Machine-learning estimates, not calculations

Compound	Method	Work per unit area to separate the interface into two free surfaces [J m-2]
tetragonal MnIr(110) grown on α-Ga(001)	ML-estimated r2SCAN+rVV10	3.53